Surrogate-model predictions

Zn2PN3(100)/AgScO2(0001) / estimated r2SCAN+rVV10 / work of interfacial separation 1.61 J m⁻²
β-Co(110)/cubic lanthanum(110) / estimated r2SCAN+rVV10 / work of interfacial separation 3.6 J m⁻²